Estimated by a model fitted to DFT

{"compound": "ZrO2(110) [Fm-3m]/RbF(100) [Fm-3m] interface", "method": "ML-estimated r2SCAN+rVV10", "work of separation [J/m^2]": 0.67}
{"compound": "Zn(0001) in contact with LaB6(111)", "method": "ML-estimated r2SCAN+rVV10", "remark": "this method has passed no lab check, and failed one on pairs that react", "work of separation [J/m^2]": 1.14}